ML-r2SCAN, from the Fermi surface predicts that Zr3InC2Bi in P2/m has an average plasma frequency of 4.23 eV.

ML-r2SCAN gives NiSb₅O₈ in F4̄3m an ωp of 1.01 eV.

ML-r2SCAN gives Y₂RhIr₄B₄ in Fmmm an ωp of 3.15 eV.

ML-r2SCAN gives V₉Fe₁₈Mo₃Rh₃W in P2₁/m an ωp of 2.51 eV.

ML-r2SCAN+rVV10 gives Pt₄CuAg₃ in P2/m an ωp of 6.45 eV.

ML-r2SCAN gives ScTi2C3 in I-4 an ωp of 4.16 eV.

ML-r2SCAN gives Gd₆Mg₂₃Sb in Fm3̄m an ωp of 2.03 eV.

ML-r2SCAN gives TiFeIrGa in F4̄3m an ωp of 1.01 eV.

ML-r2SCAN predicts that Fe₃Ag₂Pd₉Pt₄Au₅ in Amm2 has an ωp of 4.58 eV.

ML-r2SCAN predicts that Ti₂NiSi₂ in P4/mbm has an ωp of 2.19 eV.

ML-r2SCAN predicts that Ti32Si3Os21Ru8 in Cc has an ωp of 2.32 eV.

ML-r2SCAN predicts that LiNbAl₄FeSn₃Au₃ in Pmm2 has an ωp of 2.83 eV.

ML-r2SCAN predicts that La₃RuAl₃Ge₂ in P6̄2m has an ωp of 2.08 eV.

ML-r2SCAN predicts that Ca₂RhPt in Amm2 has an ωp of 3.50 eV.

ML-r2SCAN+rVV10 predicts that Sn3SbTeSe in I4mm has an ωp of 4.03 eV.

ML-r2SCAN gives La₁₂Cu₅Sn in P2₁/m an ωp of 1.68 eV.

ML-r2SCAN gives ZrRuSe3 in P-3m1 an ωp of 2.07 eV.

ML-r2SCAN gives TcFeCo₂ in Cmcm an ωp of 2.98 eV.

ML-r2SCAN predicts that CaLaS₂ in P4/mmm has an ωp of 4.34 eV.

ML-r2SCAN gives LiLa₁₀MgAl₂Ag₂ in Fmm2 an ωp of 1.86 eV.

ML-r2SCAN+rVV10 predicts that tantalum iridium telluride in Cm has an ωp of 0.83 eV.

ML-r2SCAN gives K₃Ga₄Sn₇ in C2/m an ωp of 2.90 eV.

ML-r2SCAN, from the Fermi surface predicts that Cu₂SeS in P4/nmm has an average plasma frequency of 3.89 eV.

ML-r2SCAN gives SrCr₅Se₈ in Cm an ωp of 0.87 eV.

ML-r2SCAN predicts that CaFe12B6 in I41/acd has an intraband plasma energy at the r2SCAN level of 2.70 eV.

ML-r2SCAN predicts that Ba₂MgGa₃Ge₄ in P4̄m2 has an ωp of 4.96 eV.

ML-r2SCAN predicts that Hf4SbAs2P in P-6m2 has an ωp of 2.76 eV.

ML-r2SCAN predicts that Hf3Nb3V2 in Immm has an ωp of 3.18 eV.

ML-r2SCAN+rVV10 predicts that Ta6Cr3Mo2Se8S12 in P4/nmm has an ωp of 1.34 eV.

ML-r2SCAN predicts that TaAl₄₀V₇Zn₁₆ in P6₃/mmc has an ωp of 2.59 eV.

ML-r2SCAN gives Cr₅Co₈Ga₃ in Pm3̄m an ωp of 2.41 eV.

ML-r2SCAN gives Ta₂TiMo₆W₇ in Pmmm an ωp of 6.17 eV.